Values estimated by a neural network for materials that may not exist.

Eu on Ge(111); ML-DFT (r2SCAN); interface energy -2.1 J/m²